Compound, Space group, Case, Theory, Remark, Result
lead bismuth oxyiodide, #107, "Bi/Pb site exchange, charge: 0", ML-r²SCAN, -, site-exchange energy for two neighboring atoms 0.32 eV
Al(100)–1L-PdSe₂ interface, -, -, ML-r²SCAN+rVV10 with HSE06 band edges, this method failed a lab check, Schottky barrier to the conduction band 1.07 eV